* P-4m2 InGaAs2(112) [zincblende (110)] with an I4/mmm NbPd3(001) overlayer: ML-r²SCAN+rVV10 with HSE06 band edges (remark: this method failed a lab check) n-type barrier height 0.00 eV
* P-3m1 CaMg2Sb2(0001) with a Fm-3m Al(111) overlayer: ML-r²SCAN+rVV10 with HSE06 band edges (remark: this method failed a lab check) n-type barrier height 0.78 eV
* R-3 Zn2SiO4(21-31) with a Fm-3m LaSb(100) overlayer: ML-r²SCAN+rVV10 with HSE06 band edges (remark: this method failed a lab check) n-type barrier height 1.13 eV
* R-3m Bi2Se3(0001) with a Cmmm Ta5B6(010) overlayer, fit 2: ML-r²SCAN+rVV10 with HSE06 band edges (remark: this method failed a lab check) n-type barrier height -0.66 eV
* R-3 S4O9(0001) with a Pm-3m RuAl(110) overlayer, fit 2: ML-r²SCAN+rVV10 with HSE06 band edges (remark: this method failed a lab check) n-type barrier height 1.87 eV
* P21/m NbSe3(10-1) on P-3m1 La2O3(0001), fit 4: ML-r²SCAN+rVV10 with HSE06 band edges (remark: this method failed a lab check) n-type barrier height 3.25 eV
* P63/mmc Be(0001) on Fm-3m MnO(100): ML-r²SCAN+rVV10 with HSE06 band edges (remark: this method failed a lab check) n-type barrier height 1.49 eV
* Fm-3m Cu(111) on P63/mmc BaAgP(10-12): ML-r²SCAN+rVV10 with HSE06 band edges (remark: this method failed a lab check) n-type barrier height 0.41 eV
* Fm-3m Rb2PbCl6(110) with a Pm-3m ScPd3(111) overlayer: ML-r²SCAN+rVV10 with HSE06 band edges (remark: this method failed a lab check) n-type barrier height -0.23 eV
* Fm-3m MnSe(100) with a P4/mmm MnPt(110) overlayer: ML-r²SCAN+rVV10 with HSE06 band edges (remark: this method failed a lab check) n-type barrier height 1.31 eV
* P63/m Ca5P3O12F(0001) with a Fm-3m PrH2(110) overlayer: ML-r²SCAN+rVV10 with HSE06 band edges (remark: this method failed a lab check; 4f levels left out) n-type barrier height 1.98 eV
* P-3m1 Ag2F(10-10) on Pmn21 Ag3PS4(010): ML-r²SCAN+rVV10 with HSE06 band edges (remark: this method failed a lab check) n-type barrier height 1.28 eV
* R-3m RbTmO2(10-14) with a R-3m Sb(01-15) overlayer: ML-r²SCAN+rVV10 with HSE06 band edges (remark: this method failed a lab check; 4f levels left out) n-type barrier height 3.28 eV
* P42/mnm SnO2(101) with a Pbcn FeAl3Si2(001) overlayer, fit 3: ML-r²SCAN+rVV10 with HSE06 band edges (remark: this method failed a lab check) n-type barrier height -0.42 eV
* F-43m BN(100) with a Fm-3m La(100) overlayer, fit 2: ML-r²SCAN+rVV10 with HSE06 band edges (remark: this method failed a lab check) n-type barrier height 2.83 eV
* Fm-3m K2Se(111) with a P63/mmc NbSe2(0001) overlayer: ML-r²SCAN+rVV10 with HSE06 band edges (remark: this method failed a lab check) n-type barrier height 2.53 eV
* Pnma LaGaO3(001) with a Fm-3m TaC(100) overlayer: ML-r²SCAN+rVV10 with HSE06 band edges (remark: this method failed a lab check) n-type barrier height 1.56 eV
* Pm-3n V3Si(100) on F-43m BeS(110): ML-r²SCAN+rVV10 with HSE06 band edges (remark: this method failed a lab check) n-type barrier height 1.40 eV
* P63/mmc CuScO2(11-20) with a Pm-3m ScPt3(100) overlayer: ML-r²SCAN+rVV10 with HSE06 band edges (remark: this method failed a lab check) n-type barrier height 1.92 eV
* P63/mcm Zr5Si3(10-10) on F-43m BN(100): ML-r²SCAN+rVV10 with HSE06 band edges (remark: this method failed a lab check) n-type barrier height 2.92 eV
* P63mc ZnS(10-10) [4H polytype] with a P63/mmc Ti2AlN(0001) overlayer, fit 3: ML-r²SCAN+rVV10 with HSE06 band edges (remark: this method failed a lab check) n-type barrier height 1.04 eV
* Fm-3m Cu(100) on Fdd2 Au2O3(110): ML-r²SCAN+rVV10 with HSE06 band edges (remark: this method failed a lab check) n-type barrier height 1.37 eV
* P63/mmc Zr(0001) on R-3c GaF3(0001): ML-r²SCAN+rVV10 with HSE06 band edges (remark: this method failed a lab check) n-type barrier height 0.80 eV
* P4mm BaTiO3(110) with a Pm-3m ScRh3(100) overlayer: ML-r²SCAN+rVV10 with HSE06 band edges (remark: this method failed a lab check) n-type barrier height 0.05 eV